Values estimated by a neural network for materials that may not exist

Within ML-DFT (r2SCAN), NpPt4Ag(211) surface in F-43m is found to have a direction-averaged surface stress (tensile positive) of 1.66 N/m.

Within ML-DFT (r2SCAN), Ca6Sc4Mg19 in Cm is found to have a ρ of 1.93 g/cc.